Rough figures, taken from calculations and perturbed at random.

For the diffusivity activation energy EA of vacancy-mediated W diffusion on the Co sublattice in hexagonal Co (P6_3/mmc, No. 194, hcp), approximate DFT-r2SCAN yields 2.61 eV.
Applied to vacancy-mediated Mg diffusion on the Ni sublattice in cubic Ni (Fm-3m, No. 225, fcc), approximate DFT-r2SCAN gives the diffusivity activation energy EA as about 2.2 eV.
The approximate DFT-r2SCAN functional places the diffusivity activation energy EA for Si migration by the vacancy mechanism in Ag (Fm-3m, fcc, on Ag's site, paired with a vacancy of Ag) at 1.07 eV.
The approximate DFT-r2SCAN result for the diffusivity activation energy EA of vacancy-mediated Mn diffusion on the Au sublattice in cubic Au (Fm-3m, No. 225, fcc) is 0.9 eV.
This section concerns vacancy-mediated Sn diffusion on the Ru sublattice in hexagonal Ru (P6_3/mmc, No. 194, hcp), whose diffusivity activation energy EA in approximate DFT-r2SCAN is 4.7 eV.
We consider vacancy-mediated Ru diffusion on the Rh sublattice in cubic Rh (Fm-3m, No. 225, fcc), for which the approximate DFT-r2SCAN diffusivity activation energy EA is about 3.74 eV.
The diffusivity activation energy EA that approximate DFT-r2SCAN assigns to vacancy-mediated Ge diffusion on the Nb sublattice in cubic Nb (Im-3m, No. 229, bcc) is about 3.24 eV.
For vacancy-mediated In diffusion on the Pt sublattice in cubic Pt (Fm-3m, No. 225, fcc), approximate DFT-r2SCAN gives the diffusivity activation energy EA as 1.78 eV.
For the diffusivity activation energy EA for vacancy-mediated Re diffusion on the Ru sublattice in hexagonal Ru (P6_3/mmc, No. 194, hcp), the approximate DFT-r2SCAN value is about 5.3 eV.
At the approximate DFT-r2SCAN level, the diffusivity activation energy EA for vacancy-mediated W diffusion on the Al sublattice in cubic Al (Fm-3m, No. 225, fcc) is about 3.30 eV.
For Mn migration by the vacancy mechanism in Mo (Im-3m, bcc, on Mo's site, paired with a vacancy of Mo), the diffusivity activation energy EA at the approximate DFT-r2SCAN level of theory is about 4.44 eV.
Next is vacancy-mediated W diffusion on the Cu sublattice in cubic Cu (Fm-3m, No. 225, fcc), where approximate DFT-r2SCAN puts the diffusivity activation energy EA at 2.3 eV.
The diffusivity activation energy EA for vacancy-mediated Zn diffusion on the Al sublattice in cubic Al (Fm-3m, No. 225, fcc), according to approximate DFT-r2SCAN, is about 0.92 eV.
Checked the approximate DFT-r2SCAN diffusivity activation energy EA for vanadium migration by the vacancy mechanism in W (Im-3m, bcc, on W's site, paired with a vacancy of W) and got 5.50 eV.
Within the approximate DFT-r2SCAN approximation, the diffusivity activation energy EA for vacancy-mediated Re diffusion on the Ag sublattice in cubic Ag (Fm-3m, No. 225, fcc) (remark: The lowest form has the vacancy as far from the guest as the definition allows, so they may repel, and be kept together only by the definition) takes the value about 2.6 eV.
Note on vacancy-mediated W diffusion on the Mo sublattice in cubic Mo (Im-3m, No. 229, bcc): diffusivity activation energy EA with approximate DFT-r2SCAN is about 4.95 eV.
Checked the approximate DFT-r2SCAN diffusivity activation energy EA for vacancy-mediated Al diffusion on the Ru sublattice in hexagonal Ru (P6_3/mmc, No. 194, hcp) and got 4.78 eV.
Result for vacancy-mediated Mg diffusion on the Ru sublattice in hexagonal Ru (P6_3/mmc, No. 194, hcp), approximate DFT-r2SCAN level, diffusivity activation energy EA: about 4.46 eV.
